Estimated by a model fitted to DFT

At the ML-estimated r²SCAN+rVV10 level, PtGe2(110) [Pnnm] covered by Cu(100) [Fm-3m] shows a work of separation (WoS) of 2.2 J/m².